These calculated values have been blurred a little, so none is exact

crystal; space group; system; theory; result
theta-Al2O3; C2/m; F_O-V_Al pair; approximate HSE06; binding energy (positive if they attract) (F_O(+1) + v_Al(-1) → F_O–v_Al(0)) 1.24 eV
4H-SiC; -; complex of aluminum in place of one silicon atom and substitutional carbon on the silicon sublattice; approximate HSE06; neutral complex dissociation energy 0.1 eV